GeSb<sub>4</sub>S<sub>7</sub> (space group P-3m1), vacancy-mediated S self-diffusion, ion charge: -2, path: the easiest by ML-HSE06 on a learned potential's paths → migration barrier E<sub>m</sub> 0.76 eV
intermetallic HfTiAg<sub>2</sub>In (space group Amm2), vacancy-mediated Ag self-diffusion, path: the easiest by ML-r2SCAN on a learned potential's paths → migration barrier E<sub>m</sub> 0.57 eV
strontium tin oxide (SrSn<sub>2</sub>O<sub>5</sub>) (space group P-1), vacancy-mediated Sr self-diffusion, ion charge: 2, path: the easiest by ML-HSE06 on a learned potential's paths → migration barrier E<sub>m</sub> 3.21 eV
gallium zirconium tantalum oxide (GaZr<sub>2</sub>TaO<sub>8</sub>) (space group Pbcm), vacancy-mediated Ga self-diffusion, ion charge: 2, path: the easiest by ML-r2SCAN on a learned potential's paths → migration barrier E<sub>m</sub> 1.97 eV
Ca<sub>9</sub>Dy<sub>3</sub>In<sub>8</sub>Ge<sub>12</sub>Au<sub>4</sub> (space group P-31m), interstitial Ge (Ge<sub>i</sub>) diffusion, path: the easiest by ML-r2SCAN on a learned potential's paths → migration barrier E<sub>m</sub> 0.60 eV
copper aluminum sulfide (CuAlS<sub>2</sub>) (space group P2<sub>1</sub>/c), interstitial Cu (Cu<sub>i</sub>) diffusion, ion charge: 1, path: the easiest by ML-HSE06 on a learned potential's paths → migration barrier E<sub>m</sub> 0.20 eV
lanthanum silicide (La<sub>2</sub>Si<sub>3</sub>) (space group Imm2), vacancy-mediated Si self-diffusion, path: the easiest by ML-r2SCAN on a learned potential's paths → migration barrier E<sub>m</sub> 0.85 eV
lead titanium oxide (PbTiO<sub>3</sub>) (space group P4mm), interstitial Pb (Pb<sub>i</sub>) diffusion, ion charge: 2, path: the easiest by ML-r2SCAN on a learned potential's paths → migration barrier E<sub>m</sub> 0.20 eV
thallium gold sulfide (Tl<sub>2</sub>Au<sub>4</sub>S<sub>3</sub>) (space group Pmmn), interstitial S (S<sub>i</sub>) diffusion, path: the easiest by ML-HSE06 on a learned potential's paths → migration barrier E<sub>m</sub> 0.65 eV
LaMg2Cu9 (space group R-3m), Cu migration by the interstitial mechanism, path: the easiest by ML-r2SCAN on a learned potential's paths → migration barrier E<sub>m</sub> 0.22 eV
H<sub>2</sub>TaNbO<sub>6</sub> (space group R3), interstitial H (H<sub>i</sub>) diffusion, ion charge: 1, path: the easiest by ML-HSE06 on a learned potential's paths → migration barrier E<sub>m</sub> 0.79 eV
Be<sub>2</sub>(BO<sub>3</sub>)(NO<sub>3</sub>) (space group Pma2), vacancy-mediated Be self-diffusion, ion charge: 2, path: the easiest by ML-HSE06 on a learned potential's paths → migration barrier E<sub>m</sub> 1.64 eV
Ta5C3 (space group P63/mcm), Ta migration by the vacancy mechanism, path: the easiest by ML-r2SCAN on a learned potential's paths → migration barrier E<sub>m</sub> 3.44 eV
CsAgPS<sub>3</sub> (space group C2/m), vacancy-mediated P self-diffusion, ion charge: 2, path: the easiest by ML-HSE06 on a learned potential's paths → migration barrier E<sub>m</sub> 1.02 eV
C<sub>9</sub>H<sub>7</sub>FeO<sub>4</sub> (space group P-1), vacancy-mediated H self-diffusion, ion charge: 2, path: the easiest by ML-r2SCAN+rVV10 on a learned potential's paths → migration barrier E<sub>m</sub> 0.87 eV
GaTiSbO<sub>6</sub> (space group Imm2), interstitial Ga (Ga<sub>i</sub>) diffusion, ion charge: 1, path: the easiest by ML-r2SCAN on a learned potential's paths → migration barrier E<sub>m</sub> 1.29 eV
HfO(SO<sub>4</sub>) (space group Pnma), vacancy-mediated S self-diffusion, ion charge: 2, path: the easiest by ML-HSE06 on a learned potential's paths → migration barrier E<sub>m</sub> 2.20 eV
B<sub>2</sub>CuO<sub>4</sub> (space group P4/ncc), vacancy-mediated O self-diffusion, ion charge: -2, path: the easiest by ML-HSE06 on a learned potential's paths → migration barrier E<sub>m</sub> 1.12 eV
sodium scandium oxide (NaScO<sub>2</sub>) (space group R-3m), interstitial Na (Na<sub>i</sub>) diffusion, ion charge: 1, path: the easiest by ML-r2SCAN on a learned potential's paths → migration barrier E<sub>m</sub> 0.40 eV
BiAmO3 (space group R3c), Bi migration by the interstitial mechanism, charge: 1, path: the easiest by ML-r2SCAN on a learned potential's paths → migration barrier E<sub>m</sub> 0.66 eV
barium dysprosium nickel oxide (Ba<sub>9</sub>Dy<sub>2</sub>Ni<sub>6</sub>O<sub>18</sub>) (space group Ia-3), vacancy-mediated Dy self-diffusion, ion charge: 3, path: the easiest by ML-HSE06 on a learned potential's paths → migration barrier E<sub>m</sub> 2.82 eV
lutetium aluminum arsenide (LuAl<sub>3</sub>As<sub>4</sub>) (space group P3<sub>1</sub>21), interstitial Al (Al<sub>i</sub>) diffusion, ion charge: 3, path: the easiest by ML-r2SCAN on a learned potential's paths → migration barrier E<sub>m</sub> 0.83 eV
strontium chromium neptunium oxide (SrCrNpO<sub>6</sub>) (space group P-31c), vacancy-mediated Np self-diffusion, ion charge: 2, path: the easiest by ML-r2SCAN on a learned potential's paths → migration barrier E<sub>m</sub> 2.51 eV
Y<sub>10</sub>Sc<sub>4</sub>BiSb<sub>8</sub>S<sub>4</sub> (space group R3m), vacancy-mediated S self-diffusion, path: the easiest by ML-r2SCAN on a learned potential's paths → migration barrier E<sub>m</sub> 3.05 eV